ZnZrHf2C (space group P42mc) by ML-r2SCAN meta-GGA -> ρ0 × λ 18.2 ×10⁻¹⁶ Ω m²
Sn2OIF (space group R-3c) by ML-r²SCAN+SOC -> hole-band spin splitting 0.00 meV
ZnPdCa2 (space group Amm2) by ML-r2SCAN meta-GGA -> imaginary part of the dielectric constant due to interband transitions at 3 eV 5.11
cubic spinel Rh2CuO4 by ML-r2SCAN meta-GGA -> largest frequency gap in the phonon band structure 59 cm^-1
Pd5Zn7Al6Ca2 (space group P4/mmm) by ML-r2SCAN meta-GGA -> DOS at the Fermi level 0.340 per eV per atom
MgGaMoO4 (space group R3m) by ML-r²SCAN+U -> ferromagnetic stabilization energy relative to the lowest competing magnetic order -103 meV per magnetic atom
Mg2Ni3Ta (space group P4/mmm) by ML-r2SCAN meta-GGA -> elastic constant C11 189 GPa
Gd2SrF8 (space group C2/m) by ML-r2SCAN meta-GGA -> estimated direct band gap 6.80 eV
PtGeS3 (space group P312) by ML-r²SCAN+rVV10 -> universal anisotropy index A^U 6.0
TiAl2O5 (space group Cmcm) by ML-r2SCAN meta-GGA -> ionic permittivity 11.8
ZrFe10Ca3O20 (space group C2/m) by ML-r²SCAN+U shifted to the HSE06 gap -> zero-frequency electronic birefringence Δn(0) 0.071
PtIrLa2 (space group Amm2) by ML-r2SCAN meta-GGA -> rms Fermi velocity ⟨v_F²⟩^(1/2) 6.30 ×10⁵ m/s
Pb3Zr2Mg4Gd6 (space group P4332) by ML-r2SCAN meta-GGA -> elastic modulus 82 GPa
ZrNb15O41 (space group P4mm) by ML-r2SCAN meta-GGA -> K 166 GPa
Sr4Ir3C5 (space group C2/m) by ML-r2SCAN meta-GGA -> net magnetic moment μ 0.000 μ_B/atom
GaZr6Sb (space group Pm-3) by ML-r2SCAN meta-GGA -> imaginary part of the dielectric constant due to interband transitions at 3 eV 13.8